Neural-network predictions for materials that may not exist (not calculations).

| crystal | symmetry | theory | mean linear thermal expansion at 300 K by r2SCAN [10⁻⁶/K] |
|---|---|---|---|
| cubic CoLa3N4 | No. 221 | ML-r²SCAN, quasi-harmonic to first order | 11.6 |